Surrogate-model predictions

Pm-3m TmAu(110) on Pm-3m BaSnO3(110)
functional: ML-r2SCAN+rVV10
remark: this method failed a lab check: work of separation
work of separation per unit area: 2.61 J/m2

rhombohedral PdCoO2(0001)/monoclinic MgWO4(110) junction
functional: ML-r2SCAN+rVV10
remark: this method failed a lab check: work of separation
work of separation per unit area: 1.61 J/m2

Fd-3m YIr2(100) on I41md NbP(001)
functional: ML-r2SCAN+rVV10
work of separation per unit area: 4.14 J/m2

tetragonal InGaP2(112) [zincblende (110)]/cubic CsHgF3(110) junction
functional: ML-r2SCAN+rVV10
work of separation per unit area: 1.35 J/m2

Pm-3m ScAl3(111) on Pm-3m KZnF3(110)
functional: ML-r2SCAN+rVV10
remark: this method failed a lab check: work of separation
work of separation per unit area: 1.01 J/m2

AgMg(110) on top of NaTaO3(010)
functional: ML-r2SCAN+rVV10
remark: this method failed a lab check: a work of adhesion's change between two substrates
interface separation energy: 0.73 J/m2

Au(001) on top of MgCO3(10−14)
functional: ML-r2SCAN+rVV10
remark: this method failed a lab check: a work of adhesion's change between two substrates
interface separation energy: 0.45 J/m2

orthorhombic PdSe2(001)/tetragonal AgIn5Se8(001) junction
functional: ML-r2SCAN+rVV10
work of separation per unit area: 0.39 J/m2

cubic Laves phase MgCu2(110)/orthorhombic CoGe2(201) junction
functional: ML-r2SCAN+rVV10
work of separation per unit area: 2.6 J/m2

cubic TiN(100)/cubic RuAl(110) junction
functional: ML-r2SCAN+rVV10
work of separation per unit area: 2.77 J/m2

orthorhombic YCrO3(110)/rhombohedral LiRhO2(0001) junction
functional: ML-r2SCAN+rVV10
work of separation per unit area: 1.33 J/m2

B1 LaBi(100)/H-phase Ti2AlN(10-10) junction
functional: ML-r2SCAN+rVV10
work of separation per unit area: 1.15 J/m2

Ag(001) on top of Al-terminated LiAlO2(101)
functional: ML-r2SCAN+rVV10
remark: this method failed a lab check: a work of adhesion's change between two substrates
interface separation energy: 0.89 J/m2

zinc-blende BN(110)/cubic La2Hf2O7(110) junction
functional: ML-r2SCAN+rVV10
work of separation per unit area: 1.21 J/m2

Pm-3m UO3(100) on Pm-3m KMgF3(100)
functional: ML-r2SCAN+rVV10
work of separation per unit area: 0.68 J/m2

bcc Cr(110)/tetragonal Cu2ZnSiTe4(110) junction
functional: ML-r2SCAN+rVV10
remark: this method failed a lab check: work of separation
work of separation per unit area: 2.03 J/m2